Formula & Space group & Case & Theory & Remark & Result \\
\hline
orthorhombic Al2TiRu3 & Cmmm, no. 65 & (010) face & ML-DFT (r2SCAN) & - & surface energy 2.51 J/m² \\
Mg2TeO6 & Imm2 & - & ML-DFT (r2SCAN) & - & shear modulus 50 GPa \\
BaZr3N4 & Pm-3m & (100) surface & ML-RPBE & - & adsorption energy of H by RPBE -0.44 eV \\
tetragonal AlVCr5BO16 & P422, no. 89 & - & ML-r2SCAN+U & - & formation energy -2.19 eV per atom \\
ScPd/H-terminated diamond(100) metal-semiconductor junction & - & - & ML-DFT (r2SCAN) & - & interface energy 1.40 J/m² \\
rhombohedral LiY4Al3 & R3m, no. 160 & Y_Al–Al_Y double antisite, charge: 0 & ML-DFT (r2SCAN) & - & energy to exchange two nearby atoms 1.92 eV \\
hexagonal Ca5P3 & P6_3/mcm, no. 193 & - & ML-DFT (r2SCAN) & - & formation energy -1.29 eV per atom \\
PtSc2S4 & R-3m & (01-12) surface & ML-r2SCAN+rVV10 & - & work function 5.35 eV \\
tetragonal Th3MnCo3Si6Pt6 & P4_2/mmc, no. 131 & - & ML-DFT (r2SCAN) & - & predicted band gap 0.00 eV \\
triclinic Pb2HgO2(SeO4) & P-1, no. 2 & - & ML-r2SCAN+rVV10 & - & hole mass 2.63 m_e \\
monoclinic La7ErO12 & C2/c, no. 15 & neutral O vacancy defect (VO), O-rich growth conditions & ML-DFT (r2SCAN) & - & formation energy 6.59 eV \\
β-Cs2SO4 & - & (001) face & ML-DFT (r2SCAN) & - & ionization potential 5.14 eV \\
YNiBiO & P4/nmm & (102) surface & an ML model of the study of adsorption in HSE06+D4 (starting from r2SCAN's structures) & - & adsorption energy of O by HSE06+D4 -0.18 eV \\
cubic LuZn2In3Se6S2 & Fd-3m, no. 227 & - & ML-r2SCAN+rVV10 & - & hole mass 1.04 m_e \\
Au5CdSc2 & Immm & - & ML-r2SCAN, from the Fermi surface & - & mean plasma frequency 4.63 eV \\
amorphous Zr0.47Pb0.27Zn0.21B0.05O1.495 & - & - & ML-DFT (r2SCAN) & a learned potential made the glass & static dielectric constant 21.1 \\
trigonal ordered Sn0.75Ge0.25Se2 & P-3m1, no. 164 & - & ML-G0W0 with spin-orbit coupling & - & predicted band gap 0.97 eV \\
monoclinic CaYAgTe3 & P2_1/m, no. 11 & Y vacancy defect (VY), growth conditions giving the lowest defect formation energy & ML-r2SCAN+rVV10 with HSE06 band edges & further charges may be stable & formation energy with Fermi level in mid gap 1.57 eV \\
amorphous Si0.56Y0.23Ti0.21O1.885 & - & - & ML-hybrid DFT (HSE06) & a learned potential made the glass & predicted gap with tail states 4.67 eV \\
TiFeRuSi & P4/nmm & temperature: 300 & ML-DFT (r2SCAN) & - & mean lattice thermal conductivity with one isotope of each element at 300 K by the Boltzmann equation in r2SCAN 37 W/(m K) \\
monoclinic Al2O3(100) deposited on trigonal Hf2N2S(0001) & - & - & ML-r2SCAN+rVV10 with HSE06 band edges & - & valence offset (film less substrate) -2.31 eV \\
Sr2CoIr3 & P63/mmc & - & ML-DFT (r2SCAN) & - & predicted band gap 0.00 eV \\
amorphous barium aluminum silicon boron oxynitride (Al/(Ba+Al+Si+B) = 0.25, Si/(Ba+Al+Si+B) = 0.13, B/(Ba+Al+Si+B) = 0.1, N/(N+O) = 0.39) & - & - & ML-r2SCAN+rVV10 & a learned potential made the glass & Young's modulus 54 GPa \\
HfSe3 in bilayer form & - & - & ML-r2SCAN+rVV10 & this method failed a lab check & work of separation 0.339 J/m² \\